ML estimates.

CsLiO2 (P63/mmc) by ML-HSE06, on the structure from r2SCAN => high-frequency dielectric constant (HSE06) 2.73
NbSi12 (Im-3) by ML-DFT-r2SCAN => formation energy 0.11 eV per atom
LaScO$_3$/Ba$_{0.5}$Sr$_{0.5}$Sn$_{0.25}$Ti$_{0.75}$O$_3$ heterostructure grown on LaScO$_3$(001) by an ML model of a dielectric-dependent hybrid+SOC (remark: this method failed a lab check) => ΔE$_c$ (second layer relative to the first layer) -2.56 eV
Ti (P63/mmc), dilute S solute by ML-DFT-r2SCAN => enthalpy of solution from the pure element -1.33 eV